These calculated values have been blurred a little, so none is exact

approximate HSE06 predicts that nitrogen replacing a carbon atom in diamond (C) has a transition level for +1/0 relative to the VBM of 3.52 eV.
approximate HSE06 gives W in place of one Hf atom in baddeleyite-type HfO2 a transition level for +2/+1 relative to the VBM of 2.72 eV.
approximate HSE06 predicts that F substituting for O paired with an O vacancy in C-type Y2O3 has a E(+1/0) − E_VBM of 4.48 eV.
approximate HSE06 gives a H_i interstitial beside a Si_B substitution in h-BN a transition level above valence band (+2/0) of 1.41 eV.
approximate HSE06 gives the Ga monovacancy as a nearest neighbour of a single As vacancy in zinc-blende GaAs a 0/-2 thermodynamic level (from VBM) of 0.67 eV.
approximate HSE06 predicts that Si on the Zr site paired with a F_i interstitial in monoclinic ZrO2 [P21/c] (remark: the host may rearrange around Si_Zr–F_i(0); Si_Zr–F_i can rearrange into a lower defect) has a transition level for 0/-1 relative to the VBM of 1.69 eV.
approximate HSE06 predicts that the Zn_In substitutional defect in the first coordination shell of one F atom in place of a host O atom in bixbyite In2O3 [Ia-3] has a position of the +1/0 level above the VBM of 0.48 eV.
approximate HSE06 gives interstitial O in 4H-SiC [P63mc] a position of the 0/-2 level above the VBM of 2.12 eV.
approximate HSE06 gives a vacant O site next to a V_O vacancy in wurtzite BeO [P63mc] (remark: v_O–v_O(+4) may not be converged) a position of the +4/+2 level above the VBM of 2.79 eV.
approximate HSE06 gives a complex of phosphorus at a silicon site and substitutional silicon on the nitrogen sublattice in beta-Si3N4 [P63/m] (remark: some electrons of P_Si–Si_N(-3) may be the host's own; some electrons of P_Si–Si_N(-4) may be the host's own; P_Si–Si_N(-4) may not be converged; P_Si–Si_N can rearrange into a lower defect; the host may rearrange around P_Si–Si_N(-4)) an energy of the -3/-4 transition above the valence band top of 5.38 eV.
approximate HSE06 predicts that a nearest-neighbor pair of C in place of one O atom and an Al atom occupying a Ga site in beta-Ga2O3 [C2/m] (remark: Al_Ga–C_O(+2) has rearranged away from the named sites; the host may rearrange around Al_Ga–C_O(+2)) has a thermodynamic charge transition level (+2/0) from the valence band of 2.64 eV.
approximate HSE06 gives the N_S-N_S complex in 2H-WS2 (remark: N_S–N_S(-1) has its parts in two layers) a position of the 0/-1 level above the VBM of 1.11 eV.
approximate HSE06 predicts that La on Hf's site next to interstitial H in HfZrO4 [Pc] (an ordered alloy) (remark: the host may rearrange around La_Hf–H_i(+2)) has a location of ε(+2/+1) above the valence band edge of 0.44 eV.
approximate HSE06 predicts that the Al_Ga-V_Ga complex in wurtzite GaN has a transition level above valence band (-1/-2) of 1.95 eV.
approximate HSE06 predicts that the Si-on-Ge substitution adjacent to a vacancy on the Ge sublattice in rutile GeO2 [P42/mnm] (remark: the host may rearrange around Si_Ge–v_Ge(0); Si_Ge–v_Ge can rearrange into a lower defect) has a 0/-2 level, VBM-referenced of 1.55 eV.
approximate HSE06 predicts that the Hf_La-Sr_La complex in hexagonal La2O3 has a transition level above valence band (-1/-2) of 5.3 eV.